Crystal & Symmetry & Method & ε_inf \\
\hline
Zn3Cd3Si4Ge2As4P8 & P-1 & ML-DFT-HSE06 & 10.1 \\
Zr7RuMo8O32 & I-42m & ML-DFT-HSE06 & 6.32 \\